BaCa3Ga7Ge12 (space group Fdd2, No. 43)
functional: ML-r²SCAN
bulk modulus B: 59 GPa

ScPtGe(1 0 0) surface (space group Pnma, No. 62)
functional: ML-r²SCAN
E_vac − EF: 2.9 eV

Re(0001)/rutile-type RuO2(110) stack
functional: ML-r2SCAN+rVV10
remark: this method failed a lab check
interfacial work of separation: 3.0 J/m2

C19H11Cl2NO (space group P-1, No. 2)
functional: ML-r2SCAN+rVV10
hole mass: 8 m_e

amorphous Ta0.8Hf0.2O2.06N0.23 on GaN
functional: ML-r2SCAN with hybrid band edges
remark: a learned potential made the glass; this method failed a lab check
conduction-edge offset (Ta0.8Hf0.2O2.06N0.23 relative to GaN): 1.1 eV

Ti2Si3 (space group Cmce, No. 64), point defect Vac_Si^{0}, silicon-rich environment
functional: ML-r²SCAN
formation enthalpy: 1.3 eV

cubic TbN(100) with an orthorhombic Ni3B(001) overlayer
functional: ML-r2SCAN+rVV10 with HSE06 band edges
remark: this method failed a lab check; 4f levels left out
Ec − EF at the interface: -0.1 eV

I4/mmm CaO2(001) on F-43m AlP(110), fit 2
functional: ML-r2SCAN+rVV10 with HSE06 band edges
valence band step from AlP to CaO2: -0.7 eV

Mg15Sn16GeP32 (space group I-4, No. 82)
functional: ML-r2SCAN+rVV10
average electron effective mass: 0.4 m_e

melt-quenched amorphous Ni57Ge17B15W11
functional: ML-r²SCAN
remark: a learned potential made the glass; the modulus is about 15% above a fully relaxed glass's
E-modulus: 130 GPa

K5B15H20O12F4 (space group Pm, No. 6)
functional: ML-r2SCAN+rVV10
average electron effective mass: 1.3 m_e

I solute in Mo at 700 K
functional: ML-r²SCAN
ΔG_seg at grain boundaries: -1.7 eV